Surrogate-model predictions

CoPt(100) [P4/mmm] grown on TaNi₂(001) [I4/mmm] by ML-predicted r2SCAN+rVV10 -> work of interfacial separation 4.43 J m-2
ErMg(110) [Pm3̄m] grown on yttrium oxide (110) [Ia3̄] by ML-predicted r2SCAN+rVV10 (remark: this method failed a lab check: work of separation) -> work of interfacial separation 1.89 J m-2